Rough figures, taken from calculations and perturbed at random.

In the approximate DFT-HSE06 description of the Ga–F complex (Ga_Si–F_C) in 4H-SiC, the metastable transition level above valence band (+1/0) is 1.6 eV.
The approximate DFT-r2SCAN result for the lowest energy found relative to the nearest pair (charge +1, 4.71 Å apart) of the S–Al complex (S_Ge–Al_Ge) in Ge is about 0.67 eV.
In approximate r2SCAN (VASP, relaxed, spin orbit: False), the shift of the electron barrier associated with In for Si in plane 4 (site 4, with 4 Si as neighbours) at a contact of amorphous Ti0.50Si0.50 on Si, sample 3 is 0.45 eV.
Q: What is the approximate DFT-r2SCAN upper bound on the migration barrier (in all three dimensions) for Si_i migration in GaN (gallium nitride) (charge state +4) (remark: In r2SCAN another form that isn't compact lies up to 0.1 eV below the one that the barrier counts from)? A: about 1.77 eV.
Question: For the W–F complex (W_Hf–F_O) in HfZrO4 (hafnium zirconium oxide) (Pc, No. 7, ordered arrangement of the alloy atoms), what is the lowest energy found relative to the nearest pair (charge +3, 4.77 Å apart) in approximate DFT-r2SCAN? Answer: -0.55 eV.
Going by approximate DFT-r2SCAN, the upper bound on the migration barrier (in all three dimensions) for Mo_i migration in rhombohedral LiTaO3 (R3c, No. 161, charge state +6) (remark: In r2SCAN the search met a form with two or more host atoms on other elements' sites, 2.7 eV under the path's top; The lowest form's or the saddle's largest moves, in the smaller cell and then in HSE06, add up to over 0.8 Å, so HSE06's value is less sure) should be 4.8 eV.
Q: What is the approximate r2SCAN+rVV10 with HSE06 band edges hole barrier for cubic HfN (100)/hexagonal BaTiSi3O9 (0001) (remark: this method failed a lab check: a barrier's change between two metals on one substrate)? A: 3.88 eV.
The entry for N on O's site next to N on O's site in HfO2 (Pca21) records the approximate DFT-HSE06 metastable transition level below conduction band (-1/-2) as about 4.17 eV.
The approximate DFT-HSE06 result for the migration barrier (within the (0 0 1) plane) of Zn_i migration in wurtzite BeO (P6_3mc, No. 186, charge state +2) is 1.4 eV.
Modelling the vacancy–Li complex (v_Zn–Li_Zn) in InGaZnO4 (indium gallium zinc oxide) (P2/m, No. 10, ordered arrangement of the alloy atoms) with approximate DFT-r2SCAN, one finds that the lowest energy found relative to the nearest pair (charge -3, 4.68 Å apart) is -0.08 eV.
For reference, the approximate r2SCAN+rVV10 with HSE06 band edges conduction offset (film less substrate) for SiO2 (001) (P4_12_12) deposited on rhombohedral RbLaO2 (10-14) is -1.1 eV.
In this work, the binding energy (positive if they attract) (In_Ga(0) + Li_Ga(0) → In_Ga–Li_Ga(0)) for the Li–In complex (Li_Ga–In_Ga) in beta-Ga2O3 at the approximate DFT-r2SCAN level is about -0.4 eV.
As for the N–N complex (N_O–N_O) in HfO2 (hafnium oxide) (Pca2_1, No. 29), the binding energy (positive if they attract) (N_O(+1) + N_O(+1) → N_O–N_O(+2)) with approximate PBE0 comes out at about 3.00 eV.
Going by approximate r2SCAN+rVV10 with HSE06 band edges, the conduction offset (film less substrate) for cubic AlP (110) deposited on orthorhombic TlI (001) should be 0.59 eV.
Approximate DFT-HSE06 puts the migration barrier (in all three dimensions) for Ga_i migration in garnet Y3Al5O12 (Ia-3d, No. 230, charge state +1) at about 0.40 eV.
For the work of separation of Cr(110) on MgTiO3(10−14) (ilmenite structure) (remark: this method failed a lab check: a work of adhesion's change between two substrates), approximate r2SCAN+rVV10 yields about 1.6 J/m².
[approximate DFT-HSE06] The migration barrier (in all three dimensions) for N_i migration in GaAs (gallium arsenide) (charge state -1) is 1.89 eV.
In the approximate r2SCAN+rVV10 description of a hexagonal Sr (0001)/tetragonal Sr4As2O (101) junction (remark: this method failed a lab check: work of separation), the work of separation is about 0.44 J/m².
